Estimates from a network trained on simulations for possibly hypothetical materials (not calculations)

ML-DFT-HSE06 gives orthorhombic Ge3O3N2 [Cmc21, no. 36] a formation energy per atom of -0.94 eV/atom.